Calculated results with some random noise added

| Formula | Symmetry | Case | Theory | Binding energy for p-type limit, E_F = E_v (positive means attraction) [eV] |
|---|---|---|---|---|
| wurtzite GaN | P63mc | Be on Ga's site next to Si on Ga's site | approximate DFT-HSE06 | -0.23 |